Estimates for ideal, clean interfaces

orthorhombic Ti9Se2(010) with a cubic LaSn3(100) overlayer
functional: ML-estimated r²SCAN+rVV10
W_sep: 1.91 J m-2

cubic TiIr3(100) with a cubic Co2FeAl(100) overlayer
functional: ML-estimated r²SCAN+rVV10
W_sep: 6.19 J m-2

Ga(010) on MoO2(−101) (tugarinovite structure)
functional: ML-estimated r²SCAN+rVV10
remark: this method has passed no lab check, and failed one on pairs that react
W_sep: 1.23 J m-2

cubic Au(111) with a tetragonal Ti2N(111) overlayer
functional: ML-estimated r²SCAN+rVV10
W_sep: 3.45 J m-2

orthorhombic Ba3P4(010) with a hexagonal La(0001) overlayer
functional: ML-estimated r²SCAN+rVV10
remark: this method failed a lab check: work of separation
W_sep: 1.41 J m-2

Im-3m W(111) on Fm-3m ZrB12(111)
functional: ML-estimated r²SCAN+rVV10
W_sep: 5.58 J m-2

cubic Ir(111) with a W(100) (Im-3m) overlayer
functional: ML-estimated r²SCAN+rVV10
W_sep: 6.16 J m-2

trigonal PdTe2(0001) with a hexagonal Sc5Si3(0001) overlayer
functional: ML-estimated r²SCAN+rVV10
W_sep: 2.37 J m-2

tetragonal Mn3Ga(001) with an orthorhombic ScGe2(001) overlayer
functional: ML-estimated r²SCAN+rVV10
W_sep: 2.83 J m-2

hexagonal WN(10-10) with an orthorhombic PdGe(011) overlayer
functional: ML-estimated r²SCAN+rVV10
W_sep: 1.13 J m-2

P-62m TaN(10-10) on R-3m Sr3P2O8(01-15)
functional: ML-estimated r²SCAN+rVV10
remark: this method failed a lab check: work of separation
W_sep: 1.59 J m-2

rhombohedral RbErO2(10-14) with a hexagonal Ti2InN(0001) overlayer
functional: ML-estimated r²SCAN+rVV10
remark: this method failed a lab check: work of separation
W_sep: 1.53 J m-2